compound; symmetry; theory; ρ × λ (worst axis) [×10⁻¹⁶ Ω m²]
YNb2C3; P-3m1; ML-r²SCAN; 19
La3HfBi5; P6_3/mcm; ML-r2SCAN+rVV10; 60
La2Mg2Co6Ge3Sb3; P4mm; ML-r²SCAN; 42
Ba3La20AlGa9; Pnma; ML-r²SCAN; 75
Ba2IrZn6; P-3m1; ML-r²SCAN; 20
Eu3Y2Nb3Co6Rh6; Pmm2; ML-r²SCAN; 47
ThFeC2; Amm2; ML-r²SCAN; 85
Hf3In2GaPd; P3; ML-r²SCAN; 44
Zn5In2Sn; I4/mmm; ML-r²SCAN; 9
BiSbAs; Cm; ML-r²SCAN; 241
AlZn15Ga6Ni2Rh12; P6_3/mmc; ML-r²SCAN; 26
Zr2VYCu2Al2; P-1; ML-r²SCAN; 43
HfSc3Ti12MoW3; C2/m; ML-r²SCAN; 25
ZnRh2Pd; P4/mmm; ML-r²SCAN; 10
Zr8Sn2Bi; C2/m; ML-r²SCAN; 31
Sc2Ni4Ga3; C2/m; ML-r²SCAN; 23
Pd13Te2; P-1; ML-r²SCAN; 20
Mg2Ag4Pt3; Fmmm; ML-r²SCAN; 15
NbY6Ag; P4/mmm; ML-r²SCAN; 40
Fe3Ni2Pt; P4/mmm; ML-r²SCAN; 10
Pt2CuAg; R3m; ML-r²SCAN; 18
Ho2Mn4Ga3C3; C2; ML-r²SCAN; 67
Au6SbTe3S2; C2/m; ML-r2SCAN+rVV10; 40
Ba4Zn3Ge; Pmm2; ML-r²SCAN; 107
Sc4CoGe2; Cmmm; ML-r²SCAN; 50
Ca4Ni5S4; R3m; ML-r²SCAN; 218
CaCu8P4; I4/m; ML-r²SCAN; 31
BaCa3Co3Sn; C2/m; ML-r²SCAN; 110
Zr12GaPd3; Pmmm; ML-r²SCAN; 21
CaIn2Si2; Cmcm; ML-r²SCAN; 41
Mn2Fe10Sn3As8Rh13; C2/m; ML-r²SCAN; 44
Ga3Co8Si9Rh4; R3; ML-r²SCAN; 53